Estimates, from a fitted model

# ML-estimated Young modulus [GPa]; ML-estimated Debye temperature [K]
C1 Ce2 Sn1 is 90 227
Si₀.₁₂Al₀.₆₈Co₆.₃₂W₀.₈₈ is 260 452
Mn1 Sb1 Ti1 [F4̄3m] is 130 326
Al₀.₈₅Ga₀.₁₅N is 300 864
La1 S5 is 37 238
C1 Ge1 Hf2 is 250 376
C2 I12 N1 Sc7 is 37 172
Mn6Ni16Ge7 is 140 320